ML estimates (not calculations).

Compound; Space group; Functional; Remark; Result
Tb4O4Se3; Amm2; ML-r²SCAN; -; electron effective mass 0.232 m_e
Zr₂ZnC; Cmcm; ML-r²SCAN; -; ΔE_f -0.64 eV per atom
InSiSb₆As₂; P3̄; ML-HSE06; -; estimated E_g 0.20 eV
(111)-oriented PaRu₃ surface; Pm3̄m; ML-r²SCAN; -; WF 3.97 eV
amorphous Sr₀.₄₃Hf₀.₂₉Si₀.₂₈O₁.₅₇; -; ML-r²SCAN+rVV10; a learned potential made the glass; per-atom formation energy -3.39 eV per atom
(101̄)-oriented Na₂MgHfO₄ surface; P2/m; ML-r²SCAN+rVV10; -; specific surface energy 1.04 J/m2
amorphous Pb₀.₃₈Zn₀.₃₇Ge₀.₁₂Sn₀.₁₃O₁.₂₅; -; ML-r²SCAN+rVV10; a learned potential made the glass; per-atom formation energy -1.59 eV per atom
CsDyMnBr₆; P2₁; ML-HSE06; 4f levels left out; estimated E_g 4.78 eV
(211̄)-oriented Li₄Sc₃Zr₇Ir₈Al₃Sn₆Sb₄ surface; P2; ML-r²SCAN; -; specific surface energy 1.62 J/m2
PdTe₂/InP(110) Schottky junction; -; ML-r²SCAN; -; interface energy per unit area 0.56 J/m2
Pu2Ti6RuO18; P1; ML-r²SCAN+U; -; estimated E_g 0.63 eV
amorphous Si₀.₅₄Zr₀.₃₂Ba₀.₁₄O₁.₈₆; -; ML-r²SCAN; a learned potential made the glass; total dielectric constant (electronic + ionic) 9.7